Calculated results with some random noise added

Compound  Space group  System  Functional  Remark  Result
alpha-quartz GeO2  P3121  Al on Ge's site next to Al on Ge's site  approximate HSE06  -  association energy for Al_Ge(-1) + Al_Ge(0) → Al_Ge–Al_Ge(-1) 0.89 eV
zircon (ZrSiO4)  -  vacancy left by a missing Zr atom with the P-on-Si substitution as its nearest neighbour  approximate HSE06  P_Si–v_Zr can rearrange into a lower defect; v_Zr(-4) may not be converged  binding energy of the pair in charge state -3 1.19 eV
β-Si3N4  -  C_N-Hf_Si complex  approximate HSE06  -  binding energy associated with C_N(0) + Hf_Si(0) → C_N–Hf_Si(0) -0.7 eV
4H-SiC  -  B on C's site next to interstitial F  approximate HSE06  -  neutral binding energy 3.15 eV
rutile TiO2  P42/mnm  V_Ti-H_i complex  approximate HSE06  sensitive to the host's soft mode  complex binding energy with E_F at mid-gap 0.74 eV
hexagonal La2O3  P-3m1  Al on La's site next to Si on La's site  approximate HSE06  -  neutral-state association energy -0.23 eV
diamond-cubic Ge  -  Bi_Ge-O_i complex  approximate HSE06  -  neutral complex dissociation energy 0.2 eV
wurtzite GaN  P63mc  Cd on Ga's site next to a vacancy of Ga  approximate HSE06  Cd_Ga–v_Ga(0) can rearrange into a lower defect; the host may rearrange around Cd_Ga–v_Ga(0); Cd_Ga–v_Ga can rearrange into a lower defect  binding energy (positive if they attract) (between neutral defects) 1.59 eV